Learned estimates of DFT results for known or invented materials (not simulated directly)

Task: estimate the ML-DFT-r2SCAN result for the LuB₂/β-Ga₂O₃(001) interface.
Answer: interface energy -2.4 J/m²

Task: estimate the ML-DFT-r2SCAN result for the ZrGa₂/AlP(001) interface.
Answer: interface energy 0.8 J/m²